Learned estimates of DFT results for possibly hypothetical materials (not simulated directly)

an ML model of a dielectric-dependent hybrid+SOC run on KTaO3/CaZrO3 interface on a (001) BaHf0.5Sn0.5O3 substrate (remark: this method failed a lab check) finished: conduction band offset ΔEc (positive if lower in KTaO3) = 1.96 eV
ML-r²SCAN+rVV10 run on monolayer MoSe2 in contact with Zn(10-10) finished: work per unit area to rigidly separate the interface = 0.43 J/m^2
ML-HSE06+SOC run on GaAs1−xPx (x = 0.125)/Ge interface on a (001) GaAs substrate (remark: this method failed a lab check) finished: conduction band offset ΔEc (positive if lower in GaAs0.875P0.125) = -0.07 eV
ML-r²SCAN with HSE06 band edges run on Ga4SnO7 (Pmn21), Ho on Sn's site, in the growth that favours it most (remark: further charges may be stable) finished: midgap formation energy = 1.10 eV
ML-r2SCAN meta-GGA run on Ti3AlGe2Si3 (Fdd2) finished: formation energy = -0.49 eV per atom
ML-DFT (PBEsol) run on Mg3ScIn4N7 (P-1) finished: elastic shear modulus = 54 GPa
ML-r²SCAN+rVV10 run on film of orthorhombic Cu2SnTe3(101) on tetragonal AlInP2(100) [zincblende (110)], lattice match 2 (remark: this method failed a lab check) finished: W_sep = 0.97 J/m^2
ML-r²SCAN+rVV10 run on lanthanum oxide (La2O3) (Pnma) finished: incompressibility = 119 GPa